Approximate values from a learned model for real and hypothetical materials (not calculations).

With ML-r2SCAN, we obtain for Zr6Mn3Al4Bi2 (space group P-62m) a plasma frequency of 1.95 eV. With ML-r2SCAN, we obtain for Ba11Zn6In3Pd4 (space group P-62m) a plasma frequency of 1.93 eV. Calculations on Mn6V3Pt2O19 (space group Cmmm) with ML-r2SCAN+U yield a plasma frequency of 0.98 eV. With ML-r2SCAN, we obtain for NiPd6Al (space group Cmmm) a plasma frequency of 4.23 eV. With ML-r2SCAN, we obtain for BeAlSi2Ru4 (space group I4/mmm) a plasma frequency of 6.68 eV. With ML-r2SCAN, we obtain for PaSc2 (space group R-3m) a plasma frequency of 3.10 eV. Calculations on Sc10Si6B (space group P-31m) with ML-r2SCAN yield a plasma frequency of 1.77 eV. Calculations on Ni6AlSi (space group P4/mmm) with ML-r2SCAN yield a plasma frequency of 3.02 eV. Calculations on V48Zn8BiP7 (space group P42/mnm) with ML-r2SCAN yield a plasma frequency of 1.59 eV. With ML-r2SCAN, we obtain for IrZn2 (space group P63/mmc) a plasma frequency of 5.26 eV. With ML-r2SCAN, we obtain for TiNb2Co2CuRuPt (space group P4mm) a plasma frequency of 3.11 eV. With ML-r2SCAN, we obtain for ScGa6 (space group P4/mmm) a plasma frequency of 5.30 eV. Calculations on La6ZnAg2Sn8As4Pt9 (space group R3m) with ML-r2SCAN yield a plasma frequency of 3.36 eV. Calculations on Pt5AuHg6 (space group Cmmm) with ML-r2SCAN yield a plasma frequency of 6.36 eV. With ML-r2SCAN, we obtain for Ni5Co (space group Pmmn) a plasma frequency of 6.21 eV. With ML-r2SCAN, we obtain for Nb2VGeMo12Rh6 (space group P4/mmm) a plasma frequency of 4.53 eV. Calculations on BaPd4BiP2 (space group P4/mmm) with ML-r2SCAN yield a plasma frequency of 4.46 eV. With ML-r2SCAN, we obtain for CaCo4As12 (space group Im-3) a plasma frequency of 2.18 eV. Calculations on Sc2MgS (space group R3m) with ML-r2SCAN yield a plasma frequency of 2.91 eV. With ML-r2SCAN+rVV10, we obtain for TbZrSb (space group P-3m1) a plasma frequency of 2.72 eV. Calculations on NaZr6C2 (space group P-3m1) with ML-r2SCAN yield a plasma energy in r2SCAN of 2.54 eV. Calculations on La2PdAu3Zn4 (space group P-4m2) with ML-r2SCAN yield a plasma frequency of 4.38 eV. Calculations on Ta2V14Cu3Pt21 (space group R-3c) with ML-r2SCAN yield a plasma frequency of 2.05 eV. With ML-r2SCAN+U, we obtain for CrNiAg6F15 (space group C222) a plasma frequency of 0.46 eV. With ML-r2SCAN, we obtain for Ti2Be4Zn2Cu3 (space group P63/mmc) a plasma frequency of 3.59 eV. With ML-r2SCAN, we obtain for Ba2BiPtO6 (space group Fm-3m) a plasma frequency of 2.50 eV. With ML-r2SCAN, we obtain for CaPdGa (space group P-6m2) a plasma frequency of 5.97 eV. Calculations on TiMn4 (space group Pnma) with ML-r2SCAN yield a plasma frequency of 1.96 eV. Calculations on TiMnSn4 (space group P4/mmm) with ML-r2SCAN yield a plasma frequency of 3.52 eV. With ML-r2SCAN+rVV10, we obtain for Li3Se2Ge2 (space group C2/m) a plasma frequency of 2.73 eV. With ML-r2SCAN, we obtain for Sc2Pd2Al (space group Fdd2) a plasma frequency of 2.61 eV. With ML-r2SCAN, we obtain for Sr3Au3In (space group C2/m) a plasma frequency of 2.90 eV.